ML estimates (not calculations)

ML-r2SCAN+rVV10 gives the NbAs2(20-1)/Ba2TiO4(010) interface (remark: this method failed a lab check) a separation work of 0.69 J/m².
ML-r2SCAN and r2SCAN+rVV10 predicts that Sn2(YF4)F3 (space group Pnma, orthorhombic) has a low-frequency dielectric constant of 14.4.
ML-r²SCAN gives the HoAg2Zr2(11-1) surface (space group C2/c, monoclinic) an electron work function of 3.51 eV.
ML-r²SCAN predicts that ordered Sr0.25Ca0.75RuO3 (space group P-4m2, tetragonal) has an estimated VBM–CBM gap of 0.00 eV.
ML-r2SCAN+rVV10 with HSE06 band edges gives a P-on-S substitution in Bi2Se2S (space group P-3m1, trigonal) (remark: further charges may be stable) an acceptor ionization energy (0/-) of 0.08 eV.
ML-r²SCAN predicts that Au5Sn on ZnSe(110) has an areal energy density of the interface of 0.51 J/m².
ML-r²SCAN predicts that SrCaMgP2 (space group P4222, tetragonal) has an incompressibility of 50.0 GPa.
ML-r2SCAN with HSE06 band edges gives a VCoSi/Si(001) Schottky contact (remark: this method failed a lab check) an electron injection barrier of 0.57 eV.
ML-r2SCAN with HSE06 band edges gives a Cl-on-O substitution in Y2Ge2O7 (yttrium pyrogermanate) (space group Fd-3m, cubic) (in the growth that favours it most) (remark: further charges may be stable) a midgap formation energy of 2.53 eV.
ML-HSE06 + spin-orbit coupling gives the ZnTe/In0.5625Al0.4375As0.9375P0.0625 interface on a (001) InP substrate (remark: this method failed a lab check) a VBO (ZnTe relative to In0.5625Al0.4375As0.9375P0.0625) of 0.36 eV.
ML-r²SCAN predicts that Li2Mn3AlZr28S8 (space group R-3) has a G-modulus of 55 GPa.
ML-r2SCAN+U gives GaWMoO6 (space group Pc, monoclinic) a ΔHf of -2.11 eV per atom.
ML-r2SCAN+rVV10 predicts that the In(101)–quartz-structured GeO2(0001) interface (remark: this method failed a lab check) has an ideal work of separation (W_sep) of 0.31 J/m².
ML-r2SCAN with HSE06's shift gives amorphous Se-Ta-In-As (33 at.% Ta, 11 at.% In and 11 at.% As, balance Se) (remark: a learned potential made the glass; this method failed a lab check) an estimated band gap energy by the Tauc method of 1.80 eV.
ML-r2SCAN+U, with HSE06's ε∞ gives K3Li3Nb6Cd2Pb2O16 (space group P-1) a low-frequency dielectric constant of 18.7.
ML-r2SCAN+rVV10 gives the (13-41) face of ZnTe (zinc telluride) (space group R-3, rhombohedral) a specific surface energy of 0.32 J/m².